At the ML-r2SCAN+rVV10 level, I4/mmm WSi<sub>2</sub>(101) deposited on Pm-3m SrTiO<sub>3</sub>(100), lattice match 4 (remark: this method failed a lab check) shows an ideal work of separation of 1.5 J/m^2. At the ML-r2SCAN+rVV10 level, P4/nmm HfSiS(001) deposited on P6<sub>3</sub>/mmc BN(0001) (remark: this method failed a lab check) shows an ideal work of separation of 0.3 J/m^2. According to ML-r2SCAN+rVV10, Pm-3m RbCaF<sub>3</sub>(110) deposited on Pnma Sr<sub>2</sub>Si(100) (remark: this method failed a lab check) has an ideal work of separation of 0.7 J/m^2. At the ML-r2SCAN+rVV10 level, C2/c VS4(010) on P-43m Cu3TaS4(100) (remark: this method failed a lab check) shows an ideal work of separation of 0.6 J/m^2. At the ML-r2SCAN+rVV10 level, P6<sub>3</sub>cm YInO<sub>3</sub>(10-10) deposited on P-3m1 Ta<sub>2</sub>C(10-10) (remark: this method failed a lab check) shows an ideal work of separation of 3.8 J/m^2. At the ML-r2SCAN+rVV10 level, P6<sub>3</sub>/mmc Tm(0001) deposited on Pm-3m BaNbO<sub>3</sub>(100) (remark: this method failed a lab check) shows an ideal work of separation of 2.5 J/m^2. At the ML-r2SCAN+rVV10 level, Fm-3m Au(110) deposited on Pna2<sub>1</sub> ZnSiN<sub>2</sub>(100) (remark: this method failed a lab check) shows an ideal work of separation of 1.6 J/m^2. At the ML-r2SCAN+rVV10 level, R-3c Ni3C(11-23) on Fm-3m BaTe(100) (remark: this method failed a lab check) shows an ideal work of separation of 1.5 J/m^2.